At the ML-r²SCAN level, amorphous HfO2 with a HfPd overlayer (remark: a learned potential made the glass; this method failed a lab check) shows an eWF of 3.59 eV.
According to ML-r²SCAN, a neutral vacancy on the Ti sublattice in tetragonal Ti-Zn-In-Pt compound Ti4Zn3InPt8 [I4/mmm, no. 139] (Ti-rich) has an E_f of 2.04 eV.
At the ML-r²SCAN level, an amorphous SiO2–HfO2 dielectric stack incorporating a layer of Ta–V–O with cation fractions of 75% Ta and 25% V (remark: a learned potential made the glass; this method failed a lab check; the HfO2 is largely crystalline) shows a V_t shift of -0.285 V.
At the ML-r2SCAN+U level, a neutral vacancy on the O sublattice in monoclinic Cu2CoIn2O6 (copper cobalt indium oxide) [P21/c, no. 14] (O-rich) shows an E_f of 3.24 eV.
At the ML-r2SCAN+rVV10 level, amorphous Nb44Fe29Bi27 oxide (remark: a learned potential made the glass) shows a formation energy per atom (E_form) of -2.35 eV/atom.
According to ML-r2SCAN with HSE06's shift, a-Si0.29Ta0.26W0.26Sc0.19O2.295 (remark: a learned potential made the glass; this method failed a lab check) has a predicted E_g (Tauc) of 4.47 eV.
At the ML-r2SCAN+U level, trigonal Cu6Mg3SiGe2O15 [P-3m1, no. 164] shows an effective mass (holes) of 7.6 m_e.
According to ML-r²SCAN, Ti6SiAs2 [P-62m] has an electron-phonon resistivity at 300 K of 45.0 μΩ-cm.
According to ML-r2SCAN+U, TmWIrO6 [P-31c] (at 300 K) has a k_L (no isotope scattering) of 8.1 W/(m K).
At the ML-r2SCAN+rVV10 with HSE06 band edges level, an InSb(111)A/K2SiF6(111) heterostructure shows an E_v(InSb) - E_v(K2SiF6) of 5.98 eV.
According to ML-r2SCAN+rVV10, RuAl(110)/1L SnS has an ideal work of separation (unrelaxed) of 2.47 J/m^2.
At the ML-r²SCAN level, Sr2Gd2HfO6 [P21] shows a m_e* of 1.05 m_e.
At the ML-r²SCAN level, the (100) surface plane of anti-Th3P4-type Y4Sb3 shows a vacuum work function of 3.31 eV.
At the ML-r2SCAN+rVV10 with HSE06 band edges level, a TiCoSb(110)/MgGeAs2(001) heterostructure shows an E_v(TiCoSb) - E_v(MgGeAs2) of -0.09 eV.
At the ML model of the study of a defect (r2SCAN+rVV10, against HSE06's band edges) level, a H interstitial in tetragonal B2AsP [I-42d, no. 122] (remark: further charges may be stable) shows a formation energy of the defect with the Fermi level at mid-gap, under growth conditions that favour it of 3.15 eV.
At the ML-r2SCAN+rVV10 with HSE06 band edges level, a vacancy on the S sublattice in rhombohedral CS2 [R-3m, no. 166] (in the growth that favours it most) (remark: further charges may be stable) shows a formation energy (E_F = E_g/2) of 1.30 eV.
According to ML-r²SCAN, amorphous Sc38Si37V13Al12 oxide (remark: a learned potential made the glass) has a predicted E_g including tail states of 3.20 eV.
According to ML-r2SCAN+rVV10, monoclinic In2SbSe2 [Pm, no. 6] has an E_form of -0.48 eV/atom.
At the ML-r²SCAN level, triclinic BaAgCr2O8 (barium silver chromium oxide) [P1, no. 1] shows an ε_inf of 5.20.
At the ML-r²SCAN level, monoclinic Ba3ZnSi2 (barium zinc silicide) [P21/c, no. 14] shows a shear elastic modulus of 12.2 GPa.
At the ML-r2SCAN+rVV10 level, hexagonal C10H9NO4 [P63/m, no. 176] shows a predicted energy gap of 2.90 eV.
According to ML-r2SCAN+U, the (001) surface plane of triclinic MgGa2P4O14 [P-1, no. 2] (from the bulk band edges) has an ionization energy of 8.14 eV.
According to ML-r2SCAN+rVV10, SrPbTe2 [P4/mmm] has an incompressibility of 40.5 GPa.
According to ML-r²SCAN, rhombohedral Ca-Cu compound Ca4Cu3 [R-3m, no. 166] has an intraband plasma frequency of 3.58 eV.
At the ML-r²SCAN level, an amorphous SiO2–HfO2 dielectric stack incorporating a layer of La–Bi–O with cation fractions of 75% La and 25% Bi (remark: a learned potential made the glass; this method failed a lab check; the HfO2 is largely crystalline) shows a V_t shift of -0.710 V.
According to ML-r²SCAN, Ca2SrB6O12 [I4/m] has a static dielectric constant ε_0 of 7.5.
At the ML-r²SCAN level, hexagonal BaZnCO3F2 [P63/m, no. 176] shows an E_form of -2.59 eV/atom.
According to ML-r²SCAN, rhombohedral Mo6P5Te2 [R3m, no. 160] has an electron-phonon resistivity at 300 K of 81 μΩ-cm.
At the ML-r²SCAN level, tetragonal K3IF8 [I4/mmm, no. 139] shows an incompressibility of 34.5 GPa.
At the ML-HSE level, trigonal CaInBiSb (calcium indium bismuth antimonide) [P-3m1, no. 164] shows a predicted energy gap of 0.00 eV.
According to ML-r2SCAN+rVV10 with HSE06 band edges, I on S's site in KPrS2 [Fd-3m] (remark: further charges may be stable; 4f levels left out) has a (+1/0) thermodynamic transition level above the valence band edge of 2.89 eV.
At the ML-r2SCAN, quasi-harmonic to first order level, monoclinic Sn6Ga2BeGe3O16 [Pc, no. 7] shows an average linear CTE at 300 K (r2SCAN) of 6.2 ppm/K.